Within ML-r2SCAN+rVV10, monoclinic Y<sub>2</sub>GeO<sub>5</sub> (10-1) deposited on tetragonal CdSiAs<sub>2</sub> (110) (remark: this method failed a lab check) is found to have a work of separation of 0.93 J/m².
InIrSe<sub>3</sub> (space group No. 162) was studied in ML-DD-r2SCANH with spin-orbit coupling, where its estimated band gap equals 0.71 eV.
Within ML-HSE06 + spin-orbit coupling, Zn<sub>0.0625</sub>Mg<sub>0.9375</sub>S<sub>0.4375</sub>Se<sub>0.5625</sub>/In<sub>0.4375</sub>Al<sub>0.5625</sub>As, pseudomorphic on InAs<sub>0.5625</sub>Sb<sub>0.4375</sub>(001) (remark: this method failed a lab check) is found to have an electron barrier from the first layer into the second of -0.54 eV.
A C dopant on an O site in Al<sub>4</sub>SnSeS<sub>6</sub>O (space group No. 2) (growth conditions giving the lowest defect formation energy) was studied in ML-r2SCAN+rVV10 with HSE06 band edges (remark: further charges may be stable), where its formation energy with Fermi level in mid gap equals 3.27 eV.